## ordered Ca3As1.5P0.5 [P21/c, #14]
ML-r²SCAN+rVV10 results
44 component of the elastic stiffness tensor in Voigt notation: 20.3 GPa

## SnScLa [P4/nmm, #129]
ML-r²SCAN results
44 component of the elastic stiffness tensor in Voigt notation: 28.9 GPa

## Mg4PdZn [P4/nmm]
ML-r²SCAN results
44 component of the elastic stiffness tensor in Voigt notation: 47.0 GPa

## EuGe3 [Pm-3m]
ML-r²SCAN results
44 component of the elastic stiffness tensor in Voigt notation: 49.1 GPa

## Pd6LaGe4 [P-6m2, #187]
ML-r²SCAN results
44 component of the elastic stiffness tensor in Voigt notation: 46.7 GPa

## Co20Hf3B6 [Fm-3m, #225]
ML-r²SCAN results
44 component of the elastic stiffness tensor in Voigt notation: 120.5 GPa

## CrGaLa2S6 [P21/c, #14]
ML-r²SCAN results
44 component of the elastic stiffness tensor in Voigt notation: 46.6 GPa

## RuIr12Sn7V11 [P-62c, #190]
ML-r²SCAN results
44 component of the elastic stiffness tensor in Voigt notation: 79.5 GPa

## VPSe5 [P21/m, #11]
ML-r²SCAN+rVV10 results
44 component of the elastic stiffness tensor in Voigt notation: 13.5 GPa

## AlNbTcB4 [Imm2]
ML-r²SCAN results
44 component of the elastic stiffness tensor in Voigt notation: 180.0 GPa

## MgAlTe4 [P2/m]
ML-r²SCAN+rVV10 results
44 component of the elastic stiffness tensor in Voigt notation: 15.7 GPa

## Hg3Te2O [Cc, #9]
ML-r²SCAN+rVV10 results
44 component of the elastic stiffness tensor in Voigt notation: 10.1 GPa